ML-r²SCAN+rVV10 predicts that Mg2TeSe in R3m (remark: without LO-TO splitting) has a highest optical phonon frequency at Γ of 297 cm^-1.
ML-RPBE gives the (1-10) surface of Fe4Ge3 in P-1 an adsorption energy of atomic carbon at the GGA-RPBE level of 2.1 eV.
ML-HSE06+D3 predicts that HfRb2I6 in Fm-3m has a predicted band-gap energy of 2.9 eV.
ML-r²SCAN with HSE06 band edges predicts that the diamond(111)/TaSi2 interface (remark: this method failed a lab check) has a φBn of 4.2 eV.
ML-r²SCAN+rVV10 with HSE06 band edges gives Mg(0001) on top of TiO2(101) (rutile type) a φBn of 0.3 eV.
ML-r2SCAN predicts that amorphous SiO2/HfO2 with an oxide layer of 50% Li and 50% La (remark: a learned potential made the glass; this method failed a lab check; the HfO2 is largely crystalline) has a shift in threshold voltage of -0.78 V.
ML-r²SCAN+rVV10 gives amorphous Si25Ge19As19Te37 (remark: a learned potential made the glass) a formation energy of 0.1 eV atom⁻¹.
ML-r²SCAN+rVV10 gives NpRbH2Cl8 in P-1 (remark: without LO-TO splitting) a highest optical phonon frequency at Γ of 1573 cm^-1.
ML-r²SCAN+rVV10 predicts that Cu(111) on top of SnO2-terminated cubic perovskite-type BaSnO3(001) (remark: this method failed a lab check) has a separation work of 1.6 J m⁻².
ML-r2SCAN predicts that Y3Ti6As3Pt3O4 in P-3m1 has a heat of formation of -2.0 eV atom⁻¹.
ML-r2SCAN gives AlGaBaO4 in P4_12_12 a shear modulus of 41 GPa.
ML-HSE06+SOC gives In0.8125Al0.1875As0.8125Sb0.1875/InSb on GaAs0.25Sb0.75(001) (remark: this method failed a lab check) a valence band offset (In0.8125Al0.1875As0.8125Sb0.1875 relative to InSb) of -0.9 eV.
ML-r²SCAN with HSE06's shift predicts that amorphous HfGeLaOx (Hf:Ge:La = 81:10:9) (remark: a learned potential made the glass; this method failed a lab check) has a predicted Tauc band gap of 5.4 eV.
ML-r2SCAN predicts that the Ge(111)/NbGe2 interface has an interface energy of 1.3 J m⁻².
ML-r²SCAN with HSE06 band edges gives the ZnO(0001)/WSi2 interface (remark: this method failed a lab check) a φBn of -0.6 eV.
ML-r²SCAN+rVV10 predicts that CaBa2I6 in Fddd has a heat of formation of -2.0 eV atom⁻¹.